Values estimated by a neural network for real and hypothetical materials

Li3MnScTiO6 (space group C2); ML-r2SCAN+U; predicted energy band gap: 2.15 eV